# Surrogate-model predictions

[ML-DFT (r2SCAN)] La2Sc7Al12 intermetallic (P-3): formation enthalpy = -0.44 eV atom⁻¹